{"compound": "K7SbS2", "space_group": "I4/mmm, tetragonal", "method": "ML-HSE06+D3", "density ρ [g/cm3]": 2.17}
{"compound": "CdTe/Hg0.4375Mg0.5625Te on CdTe(110)", "method": "ML-HSE06+SOC", "estimated band gap of CdTe [eV]": 1.26}
{"compound": "AuMg2GaSe4", "space_group": "I-42m, tetragonal", "method": "ML-r2SCAN+rVV10", "cohesive energy [eV atom⁻¹]": 3.58}
{"compound": "La2AgS4", "space_group": "P2_1/c, monoclinic", "method": "ML-r2SCAN+rVV10", "CB1–CB2 separation [eV]": 0.00}
{"compound": "Hf2Co2GaSb", "space_group": "I-42d, tetragonal", "system": "at 300 kelvin", "method": "ML-DFT (r2SCAN)", "C_v-weighted anharmonic phonon linewidth as % of frequency": 0.53}
{"compound": "MgZn5", "space_group": "P6/mmm, hexagonal", "method": "ML-DFT (r2SCAN)", "reflectivity at the dip wavelength [%]": 68.9}
{"compound": "LaSn3SiP3S12", "space_group": "P1, triclinic", "method": "ML-DFT (r2SCAN)", "modulus of elasticity [GPa]": 31.0}
{"compound": "BaLa3Pd", "space_group": "R-3m", "method": "ML-r2SCAN+rVV10", "Poisson ratio (ν)": 0.298}